Rough figures, taken from calculations and perturbed at random.

The predicted segregation energy (from the interior of In0.5Al0.5As) for Zn in place of Al or In at the interface of In0.5Al0.5As on InP(001) (1.43×10¹⁴ per cm²), using approximate DFT-r2SCAN, is -0.01 eV.
Note that the approximate DFT-HSE06 binding energy (positive if they attract) (between neutral defects) for the complex formed by an Al vacancy and a C atom occupying an As lattice site in AlAs (remark: C_As–v_Al(0) can rearrange into a lower defect; C_As–v_Al can rearrange into a lower defect; v_Al can rearrange into a lower defect) is about 0.2 eV.
For the shift of the electron barrier of phosphorus replacing silicon at site 1 (surrounded by 3 Ge and 1 Si) in atomic layer 3 of sample 4 of an amorphous Ti0.33(Si,Ge)0.67 contact on Si0.5Ge0.5, approximate r2SCAN (VASP, relaxed) yields -0.34 eV.
The value we adopt for the approximate HSE06+SOC hole barrier from the first layer into the second of the GaAs0.3125Sb0.6875/InAs0.8125Sb0.1875 heterojunction on a (001) InAs substrate is 0.4 eV.
Our approximate DFT-r2SCAN estimate of the segregation energy (from the interior of In0.5Ga0.5As) for Cl_i at the In0.5Al0.5As/In0.5Ga0.5As(001) heterointerface (1.44×10¹⁴ atoms/cm²) is -0.2 eV.
For the complex formed by a N atom occupying a C lattice site and a N atom occupying a C lattice site in 3C-SiC (#216), the approximate DFT-HSE06 binding energy (positive if they attract) (between neutral defects) is about -0.67 eV.
In approximate r2SCAN (VASP, on a learned potential's structure, cutoff ev: 450, mesh ang: 32), the segregation energy per defect associated with a Σ5(310) grain boundary in Ir with substitutional S at the loose site is -2.9 eV.
We consider Ni migration by the interstitial mechanism in LaAlO3 (R-3c, rhombohedral, charge +1, unpaired electrons: 1), for which the approximate DFT-r2SCAN migration barrier (in all three dimensions) is about 1.92 eV.
Using approximate r2SCAN+rVV10 with HSE06 band edges, we find that the conduction offset (film less substrate) for the ErNiSb(110)/boron phosphide (110) interface (remark: 4f levels left out) is about -1.3 eV.
For V_Al-mediated Sc_Al diffusion in θ-Al2O3 (#12, charge state -3), the approximate DFT-HSE06 migration barrier (along [0 1 0]) is 2.35 eV.
Property: migration barrier (in all three dimensions); system: V_O-mediated F_O diffusion in rutile TiO2 (#136, charge state +3) (remark: The guest and the vacancy have formal charges of one sign, so they may repel, and be kept together only by the definition); approximate DFT-r2SCAN value: about 1.1 eV.
Property: energy relative to the main interface site (in place of Si, in the first atomic layer of Si); system: Sb in place of Ge or Si at the interface of Si0.75Ge0.25 on Si(001) (1.69×10¹⁴ per cm²) (remark: the alloy is an ordered stand-in); approximate DFT-r2SCAN value: 0.04 eV.
The approximate DFT-HSE06 number for the top of the highest hop in which the guest moves of Ga migration by the vacancy mechanism in Sc2O3 (Ia-3, bixbyite, on Sc's site, paired with a vacancy of Sc, charge -3) is about 2.0 eV.
For the binding energy (positive if they attract) (Fermi level at mid-gap) for the complex formed by a S vacancy and a Ti atom occupying a Mo lattice site in 2H-MoS2 (#194), the approximate DFT-HSE06 value is about 0.72 eV.
At the approximate DFT-r2SCAN level, the metastable transition level above valence band (+1/0) for the complex formed by a Si-on-C antisite and a Mg atom occupying a Si lattice site in 4H-SiC (#186) is 0.5 eV.
The hole barrier from the lower sheet into the upper for a MoSi2N4/hafnium nitride chloride van der Waals heterostructure (remark: this method failed a lab check: barrier for holes), according to approximate r2SCAN+rVV10 with HSE06 band edges, is about -1.7 eV.
When crystalline ZrAlC2 deposited on a-HfSiO4, interfacial oxygen 2 nm⁻² (remark: a learned potential made the glass) is treated with approximate DFT-r2SCAN, the unrelaxed work of separation is 2.0 J/m².
Approximate DFT-r2SCAN puts the energy relative to the main interface site (in place of Ga, in the first atomic layer of Al0.5Ga0.5As) for a substitutional Sc impurity (Al or Ga site) at the Al0.5Ga0.5As/GaAs(001) interface (1.56×10¹⁴ atoms/cm²) at about 0.00 eV.
